# Properties predicted by machine learning for materials that may not exist

| Compound | Space group | Case | Method | Remark | Result |
|---|---|---|---|---|---|
| film of PbSe(111) [Fm-3m] on BaTiO3(100) [P4mm] | - | - | ML-r2SCAN+rVV10 | this method failed a lab check | work of separation 0.5 J/m² |
| AlCa2Ni7 | P4/mmm, no. 123 | (001)-oriented surface | ML-r²SCAN | - | surface energy 1.1 J/m² |